formula & functional & remark & result \\
\hline
InAs0.5P0.5/GaAs0.375P0.625 on GaAs0.375P0.625(001) & ML-HSE06 + spin-orbit coupling & this method failed a lab check & Ev(InAs0.5P0.5) - Ev(GaAs0.375P0.625) 0.5 eV \\
junction between InxAl1−xAs (x = 0.125) and AlxGa1−xAs (x = 0.5), coherently strained to (001)-oriented AlAs0.25Sb0.75 & ML-HSE06 + spin-orbit coupling & this method failed a lab check & Ev(In0.125Al0.875As) - Ev(Al0.5Ga0.5As) -0.2 eV \\
junction between In0.25Al0.75As0.3125P0.6875 and GaAs, coherently strained to (001)-oriented InP & ML-HSE06 + spin-orbit coupling & this method failed a lab check & Ev(In0.25Al0.75As0.3125P0.6875) - Ev(GaAs) -0.6 eV \\
junction between InxAl1−xP (x = 0.25) and AlAs1−xPx (x = 0.75), coherently strained to (001)-oriented Ge & ML-HSE06 + spin-orbit coupling & this method failed a lab check & Ev(In0.25Al0.75P) - Ev(AlAs0.25P0.75) 0.0 eV \\